ML estimates for known or invented materials (not simulated directly)

Compound	Space group	System	Method	Remark	Result
orthorhombic NbBa	Cmcm	-	ML-r2SCAN meta-GGA	-	least unscreened plasma energy over polarisations 1.92 eV
monoclinic AlLiGeO4	Pc	-	ML-r2SCAN meta-GGA	-	highest polar longitudinal frequency 960 cm-1
monoclinic NiCuO2	C2/m	-	ML-r2SCAN+U shifted to the HSE06 gap	-	onset of direct absorption at 10 per μm 3.50 eV
monoclinic AlCrV3	C2/m	-	ML-r2SCAN meta-GGA	-	vibrational free energy (1000 K) -296 meV/atom
cubic NiSi2(111)/tetragonal NbGa3(101)	-	-	ML-r2SCAN+rVV10	-	contact potential 0.11 eV
Sc3In6Pb3AuS18	R3	at 300 K	ML-r2SCAN meta-GGA	-	median free path (heat carriers) 10.5 nm
monoclinic PdCoAs4	P2/m	-	ML-r2SCAN meta-GGA	-	resistivity times mean free path along best axis 15.2 ×10⁻¹⁶ Ω m²
NdAl2Co10SiPd	P63/mmc	neutral Nd vacancy	ML-r2SCAN meta-GGA	4f moments left out	change of the net moment by a vacancy 1.802 μB